Surrogate-model predictions

| Crystal | Method | Remark | Result |
|---|---|---|---|
| Al3Sc(111) on YSi(111) (CrB structure) | surrogate r²SCAN+rVV10 | this method has passed no lab check, and failed one on pairs that react | ideal work of separation (W_sep) 1.99 J/m² |
| I4/mcm TiSb2(110) on P2_12_12_1 BaGeO3(001) | surrogate r²SCAN+rVV10 | this method failed a lab check: work of separation | separation work 0.58 J/m² |
| P63/mmc TaS2(0001) on Fm-3m Rb2PtCl6(111) | surrogate r²SCAN+rVV10 | this method failed a lab check: work of separation | separation work 0.28 J/m² |
| P4/mmm CoPt(100) on Fdd2 Sr3P4(010) | surrogate r²SCAN+rVV10 | this method failed a lab check: work of separation | separation work 2.64 J/m² |